Fr2TiSe3 [P1] / ML-r2SCAN meta-GGA / bulk modulus B 13.8 GPa
Ba2Sr4Sc3Mo6N18 [Immm] / ML-r2SCAN meta-GGA / bulk modulus B 136 GPa
KCr(CO3)2 [R-3] / ML-r2SCAN+U / bulk modulus B 63 GPa
YScRuRh [F-43m] / ML-r2SCAN meta-GGA / bulk modulus B 137 GPa